Approximate values: calculated results with some random noise added.

In this work, the barrier to long-range migration in three dimensions for As_i diffusion in fluorite-type CaF2 (Fm-3m, charge state +3) (remark: 3 of the search's elastic bands or relaxations gave no result, which could hide a lower path; r2SCAN's barrier changed by -0.37 eV from the smaller supercell to the larger, so it may not be converged in the cell's size; The lowest form's or the saddle's largest moves, in the smaller cell and then in HSE06, add up to over 0.8 Å, so HSE06's value is less sure) at the approximate DFT-HSE06 level is 2.39 eV.
The entry for Zn0.125Cd0.125Mg0.75S0.75Se0.25/MgS0.8125Se0.125Te0.0625 on GaAs(110) records the approximate HSE06+SOC conduction band offset of MgS0.8125Se0.125Te0.0625 with respect to Zn0.125Cd0.125Mg0.75S0.75Se0.25 as 0.29 eV.
Approximate DFT-HSE06 predicts the trap depth E_c − E_t (1−/0) for C on N's site next to Zr on Al's site in wurtzite AlN (P63mc) to be -0.7 eV.
The approximate HSE06+SOC result for the valence band offset of Al0.25Ga0.75As with respect to AlAs0.4375P0.5625 of the AlGaAs (25% Al)–AlAsP (56.25% P) heterointerface (substrate: GaAs(001)) is about 0.65 eV.
Based on approximate r2SCAN+rVV10 with HSE06 band edges, the conduction band offset of BN with respect to MoTeSe for BN/MoTeSe bilayer is estimated at 3.1 eV.
System: Cu as an interstitial at the interface of GaP on Si(001) (1.69×10¹⁴ per cm²); functional: approximate DFT-r2SCAN; E(impurity at interface) − E(impurity in bulk Si): about 0.03 eV.
Approximate PBE0 | the C-vacancy pair (C_N–V_N) in c-BN (remark: C_N–v_N can rearrange into a lower defect; v_N can rearrange into a lower defect) | complex binding energy (positive if bound) for C_N^{0} + V_N^{1+} -> (C_N–V_N)^{1+} | 1.1 eV
Within approximate DFT-HSE06, the complex binding energy (positive if bound) for La_Zr^{1-} + N_O^{2+} -> (La_Zr–N_O)^{1+} for La on Zr's site next to N on O's site in ZrSiO4 (I41/amd) comes to about 1.00 eV.
The predicted ideal work of separation for Fd-3m Si(111) on P41212 TeO2(110), using approximate r2SCAN+rVV10, is about 2.7 J/m2.
